In(101) on Ca-ended CaTiO3(010) (orthorhombic perovskite structure) by ML-r²SCAN+rVV10 with HSE06 band edges → φ_Bn 0.70 eV
Sn2Rh4Cu3Ni8Ge2 (space group No. 6) by ML-r2SCAN → bulk modulus K 198 GPa
lanthanum tin oxide La5Sn3O (space group No. 140) by ML-r2SCAN → bulk modulus K 54 GPa
Ti-Rh-Zn compound Ti5Rh6Zn (space group No. 71) by ML-r2SCAN → E_f -0.81 eV per atom
YPSe4 (space group No. 142), Zr dopant on an Y site (ZrY), in the growth that favours it most by ML-r²SCAN+rVV10 with HSE06 band edges (remark: further charges may be stable) → formation energy for E_F in the middle of the band gap 0.77 eV
NiS2 (2L) by ML-r²SCAN+rVV10 (remark: this method failed a lab check) → work of adhesion 0.448 J m⁻²
magnesium zinc sulfide MgZnS2 (space group No. 115), Zn on the S site (ZnS) by ML-r²SCAN+rVV10 with HSE06 band edges (remark: further charges may be stable) → transition level ε(-/0) measured from the VBM 3.36 eV
SrCaZr2Ti2Zn2Si8 (space group Pmmn) by ML-r2SCAN → E_f -0.60 eV per atom
La0.5Bi0.5Lu0.5Y0.5O3/lanthanum yttrium oxide interface, pseudomorphic on PbHfO3(001) by an ML model of a dielectric-dependent hybrid + spin-orbit coupling (remark: this method failed a lab check) → conduction band offset E_c(LaYO3) − E_c(La0.5Bi0.5Lu0.5Y0.5O3) 2.16 eV
monolayer SnS on Y(0001) by ML-r²SCAN+rVV10 with HSE06 band edges (remark: this method failed a lab check) → φ_Bn 0.91 eV
CaFe2O(BO3)2 (space group R32) by ML-r²SCAN+U and HSE06 → ε(0) 6.6
WO2Br2 (space group No. 9) by ML-r²SCAN and r²SCAN+rVV10 → ε(0) 12.1
carbon (110) (Fd-3m) on yttrium monoselenide (100) (Fm-3m), coincidence cell 2 by ML-r²SCAN+rVV10 (remark: this method failed a lab check) → interfacial work of separation 2.65 J m⁻²
AlAs0.125Sb0.875/Al0.9375Ga0.0625Sb on GaSb(110) by ML-HSE06 + spin-orbit coupling (remark: this method failed a lab check) → conduction band offset E_c(Al0.9375Ga0.0625Sb) − E_c(AlAs0.125Sb0.875) 0.00 eV
amorphous Be2La2O5 on Si3Ge by ML-r²SCAN with hybrid band edges (remark: a learned potential made the glass; this method failed a lab check) → conduction band offset (CBO, Be2La2O5 minus Si3Ge) 2.41 eV
Ruddlesden-Popper MnCa2O4 (space group No. 142), migration of the Ca interstitial, ion charge: 2, path: the easiest by ML-r²SCAN+U on a learned potential's paths → activation barrier for hopping 0.42 eV
non-crystalline aluminum barium oxynitride (Al0.52Ba0.48O0.656N0.402) by ML-r²SCAN+rVV10 (remark: a learned potential made the glass) → Young modulus 70 GPa
ceria (111) (Fm-3m)/lutetium niobate (010) (C2/c) interface by ML-r²SCAN+rVV10 with HSE06 band edges → valence band offset E_v(CeO2) − E_v(LuNbO4) 0.54 eV
a-Co0.9B0.07Ga0.03 by ML-r2SCAN (remark: a learned potential made the glass; the modulus is about 15% above a fully relaxed glass's) → Young modulus 154 GPa
titanium manganese sulfide TiMn2S6 (space group No. 12), (10-1) surface by ML-r²SCAN+D4 → E_vac − E_F 5.95 eV
(010) Ta4GeC2 surface (space group No. 63) by ML-RPBE → *CO adsorption energy ΔE from RPBE -1.92 eV
amorphous SiO2/HfO2 with an oxide layer of 50% Ag and 50% Ge by ML-r2SCAN (remark: a learned potential made the glass; this method failed a lab check; the HfO2 is largely crystalline) → ΔVt -0.710 V
HgGeSiO5 (space group No. 15) by ML-HSE06 → ion-clamped dielectric constant 3.70
lead indium sulfide PbIn2S4 (space group No. 62), (100) surface, from the bulk band edges by ML-HSE06 → IP 6.51 eV